Surrogate-model predictions

Q: What does ML-predicted HSE06 give for rhenium on the zirconium site paired with an extra, interstitial oxygen atom in monoclinic ZrO2?
A: The equilibrium binding energy at the conduction band's bottom is -0.56 eV.

Task: estimate the ML-estimated HSE06 result for the Ni interstitial as a nearest neighbour of a single Mn interstitial in quartz-type GeO2.
Answer: pair binding energy (Mn_i(0) + Ni_i(0) → Mn_i–Ni_i(0)) 0.56 eV

Q: What does ML-HSE06 give for a complex of W substituting for Hf and Zr substituting for Hf at nearest-neighbour separation in HfO2 [Pca21]?
A: The binding energy (attraction positive) for W_Hf(+2) + Zr_Hf(0) → W_Hf–Zr_Hf(+2) is 0.02 eV.

Q: What does ML-HSE06 give for a complex of substitutional Y on the C site and the Si-on-C substitution at nearest-neighbour separation in diamond (remark: shallow levels aren't counted)?
A: The ε(+1/0) above the valence band maximum is 3.04 eV.

Task: estimate the surrogate r2SCAN result for interstitially diffusing Al [+1] in anatase TiO2.
Answer: migration enthalpy 1.14 eV

Task: estimate the estimated HSE06 result for the Zr-on-Al substitution and one Nb atom in place of a host Al atom on neighbouring sites in wurtzite AlN.
Answer: binding energy (positive if they attract) (Fermi level at the valence band's top) -0.96 eV

Task: estimate the ML-estimated HSE06 result for Ca migration by the interstitial mechanism in Sc2O3 [Ia-3] (bixbyite, charge +2).
Answer: migration barrier 1.8 eV

Q: What does ML-estimated HSE06 give for Cl_O with a neighbouring V_O [+1] in tetragonal SrTiO3?
A: The migration enthalpy is 2.18 eV.